Estimates, from a fitted model

Each compound, then its ML-estimated bandgap [eV]
Bi3ISe7Tl2, 0.81
DyCuOS0.7Se0.3, 2.64
Cs2NaV0.98Ti0.02O4, 3.78
Ni2Ba2NaN3, 0.54
Be2GeSe4, 2.09
Ca2BaP2(H2O5)2, 7.13
Li2ZnSn0.9Ge0.1S4, 2.84
Pr3Ta0.15Sb0.85O3, 0.82
AlH6La0.05Pr0.95, 3.02
FeEu3P4O16, 2.61
Si0.7Ge0.3C, 2.85
K2Sn(TlS2)2, 2.35
K2LiV5H10O19, 2.88
Ce2MnNi0.4Co0.6O6, 1.31
La0.25Bi0.75OF, 3.37
As0.6Ge0.4, 0.92
Ag2In2SiSe5.88S0.12, 1.76
ZnTlErSe3, 1.85
Ba2SiS2Se2, 3.38
Mo0.86W0.14S2, 1.96
Al2MnSe3O, 3.22
Rb2SnCl5.18Br0.82, 3.86
Ba5Sb4O15, 3.79
BeRuTi4O8, 0.56
BaBiSe1.8S1.2, 1.03
Al0.34In0.66P, 2.18
Ga0.55In0.45N, 1.92
Y4Te3O4 (Amm2, No. 38), 1.32
CuCr0.23Ga0.77Te2, 0.87
Ga5.544Cu0.881Se3.03S4.545 (P-42m, No. 111), 2.21
NiBaSe, 0.96
Cs2Hg3Sn2S8, 2.60